# Output of a DFT surrogate for real and hypothetical materials

Q: What does ML-DFT-r2SCAN give for Ca2GaPaO6 in P21/c?
A: The mean electron effective mass is 28 electron masses.

Q: What does ML-DFT-r2SCAN give for a (111)-oriented Ba2RhPaO6 surface in Fm-3m, No. 225?
A: The surface energy is 1.6 J/m².

Q: What does ML-DFT-r2SCAN give for the (110) surface of Co2VSi in Fm-3m?
A: The work function is 4.7 eV.

Q: What does ML-r2SCAN with HSE06 band edges give for Li on Zn's site in Ca5ZnO6 in C2/m (remark: further charges may be stable)?
A: The transition level above valence band (0/-1) is 0.8 eV.